Surrogate-model predictions for materials that may not exist (not first-principles results).

With an ML model of a dielectric-dependent hybrid + spin-orbit coupling, we obtain for Ba0.5Sr0.5TiO3/La0.5Bi0.5GaO3 on KTaO3(001) (remark: this method failed a lab check) a VBO (Ba0.5Sr0.5TiO3 relative to La0.5Bi0.5GaO3) of -0.40 eV. Calculations on a KTaO3/BaZrxSn1−xO3 (x = 0.5) heterostructure grown on BaZr0.5Sn0.5O3(001) with an ML model of a dielectric-dependent hybrid + spin-orbit coupling (remark: this method failed a lab check) yield a VBO (KTaO3 relative to BaZr0.5Sn0.5O3) of 0.51 eV. With an ML model of a dielectric-dependent hybrid + spin-orbit coupling, we obtain for a BaxPb1−xSnO3 (x = 0.5)/KTaxSb1−xO3 (x = 0.5) heterostructure grown on NaTa0.25Nb0.75O3(001) (remark: this method failed a lab check) a VBO (Ba0.5Pb0.5SnO3 relative to KTa0.5Sb0.5O3) of 0.95 eV. With an ML model of a dielectric-dependent hybrid + spin-orbit coupling, we obtain for a BiAlO3/LaGaO3 heterostructure grown on LSAT(001) (remark: this method failed a lab check) a VBO (BiAlO3 relative to LaGaO3) of 0.81 eV.